Surrogate-model predictions (not calculations)

ML-r2SCAN+rVV10 gives Ba2TeS (R-3m) a hole effective mass in the ab plane of 0.7 m_0.

ML-r2SCAN+rVV10 predicts that rhombohedral Mg2BTe6P (R-3) has a hole effective mass in the ab plane of 0.6 m_0.